Estimated by a model fitted to DFT

{"formula": "wurtzite AlN", "case": "empty N lattice site with Cl on the N sublattice as its nearest neighbour", "xc": "surrogate HSE06", "remark": "shallow levels aren't counted", "E_C − ε(+3/+2) [eV]": 2.69}
{"formula": "anatase TiO2", "case": "Al_Ti substitution paired with an extra, interstitial C atom", "xc": "estimated HSE06", "remark": "shallow levels aren't counted", "transition level below conduction band (0/-1) [eV]": 0}
{"formula": "monoclinic HfO2", "sg": "P21/c", "case": "S_O-C_i complex", "xc": "ML-predicted HSE06", "remark": "shallow levels aren't counted", "distance of the +8/+6 level below the conduction band [eV]": 4.92}
{"formula": "hafnon, HfSiO4", "case": "Ge on the Si sublattice with Cl on the O sublattice as its nearest neighbour", "xc": "surrogate HSE06", "remark": "shallow levels aren't counted", "charge transition level (+2/+1) below the conduction band minimum [eV]": 7.07}
{"formula": "diamond-cubic Ge", "case": "nearest-neighbor pair of Te replacing a Ge atom and Ag at a Ge site", "xc": "ML-estimated HSE06", "remark": "shallow levels aren't counted", "energy of the 0/-1 transition below the conduction band bottom [eV]": 0.01}
{"formula": "monoclinic ZrO2", "case": "Al on Zr's site next to Si on Zr's site", "xc": "surrogate HSE06", "remark": "shallow levels aren't counted", "transition level below conduction band (+1/0) [eV]": 4.43}
{"formula": "silicon", "case": "iron atom at an interstitial site next to a nickel interstitial", "xc": "ML-estimated HSE06", "remark": "shallow levels aren't counted", "energy of the +1/0 transition below the conduction band bottom [eV]": 0.4}
{"formula": "4H-SiC", "sg": "P63mc", "case": "Ba on Si's site next to vanadium (V, which isn't a vacancy) on Si's site", "xc": "ML-estimated hybrid DFT (HSE06)", "remark": "shallow levels aren't counted", "transition level below conduction band (+1/0) [eV]": 2.18}
{"formula": "HfZrO4", "sg": "Pc", "case": "1NN complex of a single Fe atom replacing Zr with the Ta-on-Hf substitution, an ordered alloy", "xc": "ML-predicted HSE06", "remark": "shallow levels aren't counted", "depth of the 0/-1 level below the CBM [eV]": 2.55}
{"formula": "A-type La2O3", "case": "Mg_La substitution paired with a Co atom at an interstitial site", "xc": "ML-estimated HSE06", "remark": "shallow levels aren't counted", "ε(-1/-2) measured down from the conduction band edge [eV]": 0.44}
{"formula": "bixbyite In2O3", "case": "nearest-neighbor pair of gallium in place of one indium atom and beryllium at an indium site", "xc": "ML-estimated HSE06", "remark": "shallow levels aren't counted", "E_C − ε(0/-1) [eV]": 1.33}
{"formula": "zinc-blende SiGe", "sg": "F-43m", "case": "extra, interstitial lithium atom paired with interstitial lithium, an ordered alloy", "xc": "ML-predicted HSE06", "remark": "shallow levels aren't counted", "transition level below conduction band (+2/0) [eV]": 0.17}
{"formula": "zinc-blende GaAs", "case": "substitutional Nb on the Ga site paired with F on the As sublattice at nearest-neighbour distance", "xc": "ML-HSE06", "remark": "shallow levels aren't counted", "CBM-referenced depth of ε(+2/0) [eV]": 0.76}
{"formula": "α-GaN", "case": "nearest-neighbour configuration of Sb substituting for Ga and W at a site normally held by Ga", "xc": "surrogate HSE06", "remark": "shallow levels aren't counted", "transition level below conduction band (+4/+3) [eV]": 2.27}
{"formula": "C", "sg": "Fd-3m", "case": "N on C's site next to Se on C's site", "xc": "surrogate HSE06", "remark": "shallow levels aren't counted", "transition level below conduction band (+2/+1) [eV]": 4.62}